Output of a DFT surrogate (not first-principles results).

We ran ML-r2SCAN+U on Ba2V3ZnPbI6F12 (P2_1/m) and found that its predicted volume deformation potential of the minimum direct band gap is 0.10 eV.
We ran ML-DFT-r2SCAN on SrSc2Se2O2 (P-1) and found that its predicted volume deformation potential of the minimum direct band gap is 1.09 eV.
When RaSrZnO3 (Cmcm) is calculated with ML-DFT-r2SCAN, the predicted volume deformation potential of the minimum direct band gap is -4.09 eV.
We ran ML-DFT-r2SCAN on Na2PdO2 (Immm) and found that its predicted volume deformation potential of the minimum direct band gap is -2.39 eV.
When Ba2LaF7 (Cm) is calculated with ML-DFT-r2SCAN, the predicted volume deformation potential of the minimum direct band gap is -2.61 eV.
When Ba2AlGeAs (P2_1/m) is calculated with ML-DFT-r2SCAN, the predicted volume deformation potential of the minimum direct band gap is 0.67 eV.
When Li2CO3 (P2_1/c) is calculated with ML-DFT-r2SCAN, the predicted volume deformation potential of the minimum direct band gap is -0.04 eV.
When C10F6Cl6N2Be (P-4b2) is calculated with ML-r2SCAN+rVV10, the predicted volume deformation potential of the minimum direct band gap is 0.49 eV.